Surrogate-model predictions for materials that may not exist:

We ran ML-r2SCAN+rVV10 with HSE06 band edges on H incorporated on the Se sublattice in ScSiSe₃ [#148] (in the growth limit that most favours this defect) (remark: further charges may be stable) and found that its formation energy with Fermi level at valence band top (charge +1) is 0.96 eV.
When the hexagonal LaSeF(101̄0)/trirutile MgSb₂O₆(001) heterojunction, fit 2 is calculated with ML-r2SCAN+rVV10 with HSE06 band edges, the conduction offset (film less substrate) is 0.82 eV.